{"compound": "F-43m ZnTe(110) on P63mc ZnO(0001)A", "method": "ML-r2SCAN+rVV10", "remark": "this method failed a lab check", "work of separation [J/m2]": 1.0}
{"compound": "scandium rhodium silicide (Sc3RhSi3)", "space_group": "C2/m, no. 12", "method": "ML-r²SCAN", "enthalpy of formation [eV atom⁻¹]": -1.0}
{"compound": "Pm-3m Pd3Sn(111) on R-3m Ba3As2O8(0001)", "method": "ML-r2SCAN+rVV10", "remark": "this method failed a lab check", "work of separation [J/m2]": 0.5}
{"compound": "NaSrBiAs6O15", "space_group": "P-1", "method": "ML-r2SCAN+rVV10 and HSE06", "static εr": 10}
{"compound": "nickel tin telluride (Ni9Sn2Te)", "space_group": "P4/mmm, no. 123", "system": "paired Ni-on-Te and Te-on-Ni antisites, charge: 0", "method": "ML-r2SCAN+rVV10", "formation energy of a close antisite pair [eV]": 1.6}
{"compound": "Bi2Te3 bilayer", "method": "ML-r2SCAN+rVV10", "remark": "this method failed a lab check", "work of separation [J/m2]": 0.30}
{"compound": "BaMgO2", "space_group": "P3121", "method": "ML-HSEsol", "optical dielectric constant": 3.2}
{"compound": "ordered K0.25Rb0.75Se2", "space_group": "P-1, no. 2", "method": "ML-r²SCAN", "optical dielectric constant": 5.0}
{"compound": "scandium hafnium arsenide (ScHf3As4)", "space_group": "P4/mmm, no. 123", "method": "ML-r²SCAN", "G-modulus [GPa]": 71}
{"compound": "VIn4Cu3O12", "space_group": "P2/m", "method": "ML-r2SCAN+U", "remark": "without LO-TO splitting", "maximum zone-center phonon frequency (no LO-TO splitting) [cm⁻¹]": 765}
{"compound": "cadmium gallium aluminum sulfide (CdGaAlS4)", "space_group": "I-4, no. 82", "system": "(100) slab", "method": "ML-r2SCAN+rVV10", "ionisation energy [eV]": 6.7}
{"compound": "NdIrPt2B", "space_group": "P4mm", "method": "ML-r²SCAN", "G-modulus [GPa]": 68}
{"compound": "ordered Ge0.5Si0.5Se2", "space_group": "P2_1/c, no. 14", "system": "Sb replacing Ge", "method": "ML-DD-RSH-CAM", "remark": "further charges may be stable", "transition level ε(1+/0) measured from the VBM [eV]": 1.7}
{"compound": "Ag", "system": "isolated Ni impurity", "method": "ML-r²SCAN", "solution energy E_sol (elemental solute reference) [eV]": 0.9}
{"compound": "1L phosphorene/TaS2", "method": "ML-r2SCAN+rVV10", "unrelaxed work of adhesion [J/m2]": 0.3}
{"compound": "melt-quenched amorphous (Ga2O3)0.527(ZnO)0.473", "method": "ML-r2SCAN+rVV10", "remark": "a learned potential made the glass", "formation energy per atom [eV atom⁻¹]": -1.9}